Estimated by a model fitted to DFT

## Zr (101̄0)/ScB₂ (112̄0) interface
ML-predicted r2SCAN+rVV10 results
work of separation: 4.2 J/m²

## TaSb₂ (001)/MoSi₂ (101) interface
ML-predicted r2SCAN+rVV10 results
work of separation: 2.83 J/m²

## Hf₃Ge (100)/Cu₂ZnGeSe₄ (001) interface
ML-predicted r2SCAN+rVV10 results
remark: this method failed a lab check: work of separation
work of separation: 2.66 J/m²

## IrSi (101)/KO (111) interface
ML-predicted r2SCAN+rVV10 results
remark: this method failed a lab check: work of separation
work of separation: 0.7 J/m²

## film of Au (001) on Li₃PO₄ (110) (lithiophosphate structure)
ML-predicted r2SCAN+rVV10 results
remark: this method failed a lab check: a work of adhesion's change between two substrates
work of separation: 0.51 J/m²

## Im-3m Mo(110) on Pnma GdGaO3(100)
ML-predicted r2SCAN+rVV10 results
remark: this method failed a lab check: work of separation
work of separation: 2.19 J/m²

## BaNbO₃ (100)/CsF (110) interface
ML-predicted r2SCAN+rVV10 results
remark: this method failed a lab check: work of separation
work of separation: 1.29 J/m²

## Sn (110)/CrB (010) interface
ML-predicted r2SCAN+rVV10 results
work of separation: 3.08 J/m²

## NbRu (111)/CaMg₂As₂ (101̄1) interface
ML-predicted r2SCAN+rVV10 results
remark: this method failed a lab check: work of separation
work of separation: 2.23 J/m²

## Pmmn CuTe(001) on P-3m1 SrMg2N2(0001)
ML-predicted r2SCAN+rVV10 results
remark: this method failed a lab check: work of separation
work of separation: 0.57 J/m²

## Ag₂BaSnS₄ (010)/MgAl₂Se₄ (0001) interface
ML-predicted r2SCAN+rVV10 results
work of separation: 0.23 J/m²

## Sr (101̄0)/FeNi₃ (111) interface
ML-predicted r2SCAN+rVV10 results
work of separation: 2.29 J/m²

## CoSn₂ (110)/Ho (101̄0) interface
ML-predicted r2SCAN+rVV10 results
work of separation: 3.05 J/m²

## Ta₂N (0001)/Sr₃P₂O₈ (0001) interface
ML-predicted r2SCAN+rVV10 results
remark: this method failed a lab check: work of separation
work of separation: 0.89 J/m²

## Al (110)/RhSi (100) interface
ML-predicted r2SCAN+rVV10 results
work of separation: 2.25 J/m²

## C2/c Cu6Sn5(100) on Pm-3m LaPb3(110)
ML-predicted r2SCAN+rVV10 results
work of separation: 1.54 J/m²

## ScB₂ (0001)/NbB₂ (0001) interface
ML-predicted r2SCAN+rVV10 results
work of separation: 8.45 J/m²

## Mo₃Al₂C (100)/Sr₂Nb₅O₉ (001) interface
ML-predicted r2SCAN+rVV10 results
work of separation: 2.44 J/m²

## CsICl₂ (011̄2)/Ta₂O₅ (100) interface
ML-predicted r2SCAN+rVV10 results
work of separation: 0.34 J/m²

## Pt(001) on Li2SiO3(100) (lithium metasilicate structure)
ML-predicted r2SCAN+rVV10 results
remark: this method failed a lab check: a work of adhesion's change between two substrates
work of separation: 0.63 J/m²

## Zr₅Al₃C (101̄0)/PrMg (100) interface
ML-predicted r2SCAN+rVV10 results
work of separation: 2.24 J/m²

## Mo₃Al₂C (100)/β-Co (100) interface
ML-predicted r2SCAN+rVV10 results
work of separation: 4.42 J/m²

## ZrH₂ (112)/Gd₂BiO₂ (001) interface
ML-predicted r2SCAN+rVV10 results
work of separation: 1.65 J/m²

## Tl (101̄0)/SiO₂ (100) [P4₁2₁2] interface
ML-predicted r2SCAN+rVV10 results
remark: this method failed a lab check: work of separation
work of separation: 1.39 J/m²